| Compound | Space group | Method | Lowest plasmon excitation energy [eV] |
|---|---|---|---|
| Th3PtN | R-3c | ML-DFT-r2SCAN | 13 |
| Zr$_{2}$Ca$_{3}$N$_{2}$ | P2$_{1}$/m | ML-DFT-r2SCAN | 11 |
| Y3PtS | P21/m | ML-r2SCAN+rVV10 | 14 |
| Mo$_{5}$Ti$_{2}$ | R-3m | ML-DFT-r2SCAN | 11 |
| RuCoScV | F-43m | ML-DFT-r2SCAN | 12 |
| Bi$_{6}$GaSr$_{5}$ | C2/m | ML-r2SCAN+rVV10 | 12 |
| Be$_{2}$Al$_{4}$NiCa$_{2}$ | I4/mmm | ML-DFT-r2SCAN | 14 |
| Sr$_{12}$Y$_{4}$SiNi$_{9}$Ir$_{3}$Rh$_{3}$ | P-42m | ML-DFT-r2SCAN | 10 |
| AuAgHfRu | F-43m | ML-DFT-r2SCAN | 12 |
| AlZn$_{2}$AuSr | Imm2 | ML-DFT-r2SCAN | 11 |
| Mg$_{2}$Sr$_{5}$ | C2/c | ML-DFT-r2SCAN | 8 |
| Al$_{7}$Os$_{4}$Ge | P4mm | ML-DFT-r2SCAN | 21 |
| ordered HfGa$_{1.5}$Al$_{0.5}$ | Cmmm | ML-DFT-r2SCAN | 16 |
| Au$_{4}$Sr$_{3}$As$_{2}$ | C2/m | ML-DFT-r2SCAN | 11 |
| CoV$_{4}$C$_{3}$ | P6$_{3}$/mmc | ML-DFT-r2SCAN | 12 |
| Bi$_{4}$GeSeS$_{2}$ | P2/m | ML-DFT-r2SCAN | 15 |